Approximate values from a learned model for real and hypothetical materials.

tetragonal BeGeP2 (space group I-42d), (101) surface, from the bulk band edges | ML-DFT (r2SCAN) | ionization energy 5.04 eV
BaZrO3 (space group I4/mcm), F on O's site, in the growth that favours it most | ML-r²SCAN with HSE06 band edges (remark: further charges may be stable) | formation energy with Fermi level in mid gap -1.39 eV
In0.1875Al0.75Ga0.0625N/InxAl1−xN (x = 0.3125), (10−10) orientation, at the in-plane lattice constant of In0.125Ga0.875N | ML-HSE06 + spin-orbit coupling (remark: this method failed a lab check) | hole barrier from the first layer into the second -0.17 eV
monoclinic Tl4TcPtS6 (space group Pm) | ML-hybrid DFT (HSE06) | estimated band gap 0.80 eV